Output of a DFT surrogate for possibly hypothetical materials:

With ML-r2SCAN+rVV10, we obtain for amorphous In–Ge–Sb–Te (7 at.% In, 9 at.% Ge, 19 at.% Sb and 65 at.% Te) (remark: a learned potential made the glass) an E_form of -0.03 eV per atom.

With ML-HSE06, we obtain for amorphous Se–S (56 at.% Se and 44 at.% S) (remark: a learned potential made the glass) an estimated band gap E_g excluding band-tail states of 2.62 eV.

Calculations on the Nb3In–cadmium sulfide (0001) interface with ML-r2SCAN yield an interface energy per unit area of -0.15 J/m2.

With ML-HSE06, we obtain for Sn-site Sb in ordered CdSn0.5Ge0.5As2 [I-4, #82] (remark: further charges may be stable) a charge-state transition level (+/0) referenced to the VBM of 0.41 eV.

Calculations on an Al3AgAs2Se2(001) slab [P-4m2, #115] with ML-r2SCAN+rVV10 yield a valence band maximum below the vacuum level of 5.42 eV.

Calculations on a neutral In vacancy in LaAuIn2 [Cmcm] (In-rich) with ML-r2SCAN yield an E_form of 1.08 eV.

With ML-PBE0, we obtain for ordered Mg0.1875Zn0.8125O [Pmm2, #25] a ΔE_f of -1.78 eV per atom.

With ML-r2SCAN+rVV10, we obtain for orthorhombic SrN6(001) covered by orthorhombic ruthenium diphosphide (010) (remark: this method failed a lab check) a W_sep of 0.72 J/m2.